Provenance: each value below was estimated by a machine-learned model emulating the named method, and none was calculated or measured. Some random noise has been added.

With ML-estimated HSE06, the neutral binding energy (referenced to the two isolated neutral defects, positive if pairing is favoured) for Cl on the As sublattice directly beside the S interstitial in GaAs is about 2.1 eV.
ML-estimated HSE06 puts the binding energy (energy released when two neutral defects form a neutral pair) for H occupying one O site in the first coordination shell of the Zn interstitial in ZnO at about 0.9 eV.
Entry for an extra Zn atom between lattice sites with P at a site normally held by C as its nearest neighbour in 4H-SiC: ML-estimated HSE06 pair dissociation energy (energy needed to split the neutral pair into isolated neutral defects) = 0.8 eV.
ML-estimated HSE06 pairing energy (isolated neutral defects minus neutral pair, positive if bound) for a complex of the Ba_Ce substitutional defect and one H atom in place of a host O atom at nearest-neighbour separation in CeO2 (Fm-3m): 0.70 eV.
For a complex of the Ru interstitial and C substituting for O at nearest-neighbour separation in HfO2 (Pca21) (remark: all defects neutral), the pairwise binding energy at the ML-estimated HSE06 level of theory is 4.80 eV.
Modelling a complex of one Cu atom in an interstitial position and an empty C lattice site at nearest-neighbour separation in 4H-SiC with ML-estimated HSE06, one finds that the neutral-pair binding energy is about 3.46 eV.
We report the ML-estimated HSE06 neutral complex binding energy for the nearest-neighbour pair of the N-on-S substitution and B on the Mo sublattice in monolayer MoS2 as 1.49 eV.
For ZnSe containing Ca on the Zn sublattice and the Zn vacancy as nearest neighbours, the association energy (energy released on pairing, with all species neutral) at the ML-estimated HSE06 level of theory is about 0.1 eV.
Note on the first-neighbour pair formed by one P atom in place of a host Hf atom and B at an interstitial site in polar orthorhombic HfO2: neutral-state binding energy with ML-estimated HSE06 is about 3.27 eV.
This section concerns a defect pair in crystalline InGaZnO4, with Ga and Zn ordered in rows with substitutional Au on the Zn site next to the Sc-on-Zn substitution, whose pair binding strength (energy by which the neutral pair lies below its separate neutral constituents) in ML-estimated HSE06 is 2.17 eV.
The short answer is that the ML-estimated HSE06 pairing energy (isolated neutral defects minus neutral pair, positive if bound) for the first-neighbour pair formed by an extra O atom between lattice sites and one Co atom in place of a host C atom in diamond is about 1.9 eV.
